Al, isolated Nb solute atom / ML-r2SCAN / enthalpy of solution from the pure element -1.10 eV
Ru in P63/mmc, No. 194, isolated Ba solute atom / ML-r2SCAN / enthalpy of solution from the pure element 6.11 eV
Pd, isolated Sn solute atom / ML-r2SCAN / enthalpy of solution from the pure element -2.04 eV
Au in Fm-3m, dilute U solute / ML-r2SCAN / enthalpy of solution from the pure element -0.94 eV